Surrogate-model predictions

[surrogate HSE06 hybrid DFT] 4H-SiC, defect pair of a selenium-on-silicon substitution and a native carbon interstitial: binding energy (positive if they attract) (Se_Si(0) + C_i(-1) → Se_Si–C_i(-1)) = 2.4 eV